Estimated by a model fitted to DFT

crystal	symmetry	system	theory	remark	result
4H-SiC	P63mc	F on the C site next to Re in place of one Si atom	ML-estimated HSE06	shallow levels aren't counted	thermodynamic charge transition level (+4/+3) from the valence band 0.19 eV
monoclinic ZrO2	P21/c	Cl at an interstitial site next to the Li interstitial	surrogate HSE06	-	binding energy at E_F = the host's own trapped hole's level -0.07 eV
polar orthorhombic HfO2	Pca21	nearest-neighbor pair of a Be_i interstitial and a Se atom occupying an O site	ML-HSE06	shallow levels aren't counted	E(+2/0) − E_VBM 4.26 eV